Machine-learning estimates, not calculations

## zinc-blende InP, nearest-neighbor pair of titanium in place of one indium atom and titanium replacing an indium atom
ML-HSE06 results
remark: shallow levels aren't counted
location of ε(+1/0) above the valence band edge: 0.95 eV

## Al2O3 (space group R-3c), diffusing Ni interstitials carrying total charge +3, corundum
estimated HSE06 results
activation energy for migration: 3.22 eV

## wurtzite GaN (space group P63mc), substitutional sulfur on the nitrogen sublattice paired with a Ta_Ga substitution
ML-predicted HSE06 results
neutral binding energy: 0.35 eV

## m-ZrO2, single S atom replacing O next to substitutional W on the Zr site
ML-estimated HSE06 results
remark: shallow levels aren't counted
+8/+6 charge-state transition energy above the VBM: 0.64 eV